Estimates, from a fitted model

# ML-estimated resistivity [μΩ cm]; ML-estimated rigidity modulus [gigapascals]; ML-estimated thermal conductivity [W/(m K)]; ML-estimated compression modulus [GPa]
IrPdPr, 65 49 12.6 140
Bi7W3, 275 26 2.90 64
Zr2NBr, 78 47 13.5 80
SrAg2Sb2, 44.4 15 15.5 52
TiAl5Pb3 (P6_3/mcm), 79 33 10.8 66
ZrAuB (Pnma), 64 100 19.6 190
AuAs (P6_3/mmc), 40.7 20 16.2 71
Tm3Fe4Ge4, 364 53 3.35 120